Rough figures, taken from calculations and perturbed at random.

Our approximate r²SCAN estimate of the segregation energy from bulk In0.5Ga0.5P for Sc substituting for Ga or In at the In0.5Ga0.5P/GaAs(001) interface (1.56 × 10¹⁴ atoms per square centimeter) is about 0.1 eV.
Based on approximate HSE06, the metastable transition level ε(+3/+4) measured down from the CBM for N on O's site next to Zr on Ga's site in beta-Ga2O3 (C2/m) is estimated at about 3.53 eV.
The approximate r²SCAN value of the relative energy of the most stable configuration found at 3.61 Å separation (q = 0, closest pair set to zero) for an Al atom occupying a Si lattice site complexed with a P atom occupying a C lattice site in 4H-silicon carbide is -0.1 eV.
For the segregation energy normalised per defect for the O-decorated Σ17(530) boundary in Cu (interstitial position 1), the approximate r²SCAN value is about -1.2 eV.
For 1L SnSe on an Ag(110) electrode, the approximate r2SCAN+rVV10 work of separation without relaxation is 1.16 J m-2.
The approximate HSE06 value of the binding energy (positive means attraction) for E_F at midgap for P on Se's site next to interstitial H in 2H-WSe2 (P63/mmc) is about 1.26 eV.
Q: What is the approximate HSE06 binding energy (positive means attraction) for neutral pair from neutral constituents for a La atom occupying a Zr lattice site complexed with an Y atom occupying a Zr lattice site in monoclinic zirconia (P21/c, no. 14)? A: about 0.2 eV.
This section concerns F-43m GaAs(110) on P21/m TiS3(001), whose E_c(GaAs) - E_c(TiS3) in approximate r2SCAN+rVV10 with HSE06 band edges is about 1.0 eV.
